Estimated by a model fitted to DFT

diamond-cubic Ge (space group Fd-3m), N on Ge's site next to interstitial Na by ML-estimated HSE -> complex binding energy ((N_Ge-Naᵢ)⁰ formed from N_Ge¹⁻ + Naᵢ¹⁺, positive means attraction) 0.91 eV
wurtzite GaN (space group P63mc), C on N's site next to Ca on Ga's site by ML-predicted HSE (remark: shallow levels aren't counted) -> charge-state transition level (2+/0) referenced to the VBM 0.8 eV
cubic BN (space group F-43m), sulfur-on-nitrogen substitution paired with a calcium-on-boron substitution by estimated HSE -> complex binding energy ((Ca_B-S_N)¹⁺ formed from Ca_B⁰ + S_N¹⁺, positive means attraction) 0.48 eV
4H-SiC, nitrogen interstitial defect paired with an aluminum-on-carbon substitution by ML-predicted HSE -> complex binding energy ((Al_C-Nᵢ)²⁻ formed from Al_C¹⁻ + Nᵢ¹⁻, positive means attraction) -0.3 eV